Estimated by a model fitted to DFT

When Ni3Sn4(20-1) with a NiB(110) overlayer is calculated with surrogate r2SCAN+rVV10, the ideal work of separation (W_sep) is 2.58 J m-2. We ran surrogate r2SCAN+rVV10 on hexagonal ZnS(0001)A with a body-centered cubic W(111) overlayer (remark: this method failed a lab check: work of separation) and found that its ideal work of separation (W_sep) is 2.11 J m-2.